Machine-learning estimates, not calculations

theta-Al2O3, 1NN complex of As occupying one O site with the Sc_Al substitutional defect by ML-estimated HSE06 -> reaction energy gain for As_O(+1) + Sc_Al(0) → As_O–Sc_Al(+1) 0.19 eV
molybdenite (MoS2) [P63/mmc], V_Mo defect adjacent to B occupying one Mo site by ML-estimated HSE06 -> energy released by the reaction B_Mo(-1) + v_Mo(0) → B_Mo–v_Mo(-1) 1.44 eV
zinc-blende GaAs, substitutional Sr on the Ga site as a nearest neighbour of a single Se atom replacing As by surrogate HSE06 -> pair binding energy at total charge 0 0.69 eV
wurtzite AlN, Cl interstitial adjacent to an interstitial Ni atom by surrogate HSE06 -> association energy for Cl_i(0) + Ni_i(0) → Cl_i–Ni_i(0) 0.71 eV
crystalline InGaZnO4, with Ga and Zn ordered in rows, Hf_Ga-Li_In complex by surrogate HSE06 -> neutral binding energy 2.83 eV
monoclinic ZrO2, Al on Zr's site next to Ni on Zr's site by ML-predicted HSE06 -> energy lowering upon pairing, Al_Zr(0) + Ni_Zr(0) → Al_Zr–Ni_Zr(0) 0.94 eV
cubic C [Fd-3m, no. 227], carbon self-interstitial next to a vanadium interstitial defect by estimated HSE06 -> binding energy (positive if they attract) (C_i(-1) + vanadium_i(0) → C_i–vanadium_i(-1)) 5.56 eV
diamond cubic Si [Fd-3m], Ag atom occupying a Si site paired with substitutional Te on the Si sublattice by ML-HSE06 -> Fermi-level-dependent binding energy at mid-gap 1.68 eV
hexagonal La2O3 [P-3m1], complex of a bromine atom occupying an oxygen site and a missing oxygen atom by estimated HSE06 -> binding energy (positive if they attract) (Br_O(+3) + v_O(+2) → Br_O–v_O(+5)) -0.31 eV
zinc-blende InP [F-43m], B-on-In substitution in the first coordination shell of an interstitial Be atom by ML-estimated HSE06 -> binding energy (attraction positive) for B_In(0) + Be_i(0) → B_In–Be_i(0) 0.8 eV
wurtzite GaN [P63mc], I_N substitution next to a Zr_Ga substitution by ML-estimated HSE06 -> binding energy for I_N(0) + Zr_Ga(+1) → I_N–Zr_Ga(+1) 0.3 eV
α-quartz SiO2, Nb_Si substitution beside nitrogen substituting for oxygen by ML-HSE06 -> binding energy of the neutral pair 3.11 eV
anatase TiO2, Si on Ti's site next to Si on Ti's site by ML-predicted HSE06 -> binding energy with the Fermi level at mid-gap 0.28 eV
MgO [Fm-3m], C at an O site next to a K atom at an interstitial site by ML-HSE06 -> reaction energy gain for C_O(0) + K_i(+1) → C_O–K_i(+1) 0.3 eV
4H-SiC, B_Si-Ru_Si pair by ML-predicted HSE06 -> binding energy (positive if they attract) (B_Si(-1) + Ru_Si(+2) → B_Si–Ru_Si(+1)) 1.06 eV
zircon, ZrSiO4, Sn at a Si site next to an extra, interstitial C atom by ML-predicted HSE06 -> fixed-charge binding energy for Sn_Si(0) + C_i(+4) → Sn_Si–C_i(+4) 0.12 eV
Hf0.5Zr0.5O2 in hafnia's polar orthorhombic form, with Hf and Zr in alternate (001) planes, complex of the Mn-on-Hf substitution and Ta occupying one Hf site at nearest-neighbour separation by ML-estimated HSE06 -> binding energy with the Fermi level at mid-gap 0.46 eV
zinc-blende SiGe, nearest-neighbor pair of an arsenic atom occupying a silicon site and an Ag_Si substitution, an ordered alloy by ML-predicted HSE06 -> binding energy evaluated at the valence band's top 0.1 eV
monoclinic Ga2O3, nearest-neighbor pair of a copper interstitial and a Si_Ga substitution by ML-predicted HSE06 -> charge-conserving binding energy for Si_Ga(+1) + Cu_i(-1) → Si_Ga–Cu_i(0) 0.66 eV
polar orthorhombic HfO2, single Ti atom replacing Hf and the Li_i defect side by side by estimated HSE06 -> stabilization energy of the pair in Ti_Hf(0) + Li_i(+1) → Ti_Hf–Li_i(+1) 0.38 eV
β-Si3N4, Ga_N substitution next to substitutional O on the N sublattice by ML-estimated HSE06 -> binding energy for Ga_N(-1) + O_N(-1) → Ga_N–O_N(-2) 0.67 eV
sphalerite ZnSe, Ta at a site normally held by Zn as a nearest neighbour of one N atom in place of a host Se atom by ML-predicted HSE06 -> reaction energy gain for N_Se(-1) + Ta_Zn(+1) → N_Se–Ta_Zn(0) 0.81 eV
zinc-blende ZnTe, W_Zn-H_i pair by ML-estimated HSE06 -> binding energy (positive if they attract) (Fermi level at the conduction band's bottom) 0.16 eV
BN [F-43m], single W atom replacing B in the first coordination shell of one Zn atom in place of a host B atom by ML-HSE06 -> fixed-charge binding energy for W_B(-1) + Zn_B(-1) → W_B–Zn_B(-2) -0.12 eV
zinc-blende ZnS [F-43m], complex of substitutional C on the S sublattice and Li on the Zn site by ML-estimated HSE06 -> complex binding energy for total charge -3 -1.34 eV
2H-WS2 [P63/mmc], complex of an Y atom occupying a W site and a S vacancy by ML-HSE06 -> energy released by the reaction Y_W(0) + v_S(0) → Y_W–v_S(0) 1.01 eV
rutile GeO2, single Cu interstitial directly beside Te occupying one O site by ML-HSE06 -> binding energy (attraction positive) for Te_O(+2) + Cu_i(+2) → Te_O–Cu_i(+4) -0.7 eV
In0.5Ga0.5As, with In and Ga in alternate (001) planes (the real alloy is mostly random), Li atom occupying an In site beside Ba in place of one In atom by surrogate HSE06 -> binding energy (positive if they attract) (between neutral defects) 0.9 eV
cuprite (Cu2O), Na on the Cu sublattice and substitutional Hf on the Cu site side by side by surrogate HSE06 -> binding energy of the pair in charge state -1 0.11 eV
α-Ge, B_Ge-Cr_i complex by estimated HSE06 -> binding energy associated with B_Ge(-1) + Cr_i(+2) → B_Ge–Cr_i(+1) 0.63 eV